CdGa$_4$As$_4$S [R3m, No. 160] by ML-r²SCAN => mean electron effective mass 0.067 electron masses
MgCaSnO$_4$ (magnesium calcium tin oxide) [Imma, No. 74] by ML-r²SCAN+U => mean electron effective mass 0.37 electron masses